Surrogate-model predictions

compound & theory & remark & work of separation [J/m2] \\
\hline
zirconium (0001) deposited on indium oxide (01−12) (corundum structure) & ML-estimated r²SCAN+rVV10 & this method failed a lab check: a work of adhesion's change between two substrates & 4.64 \\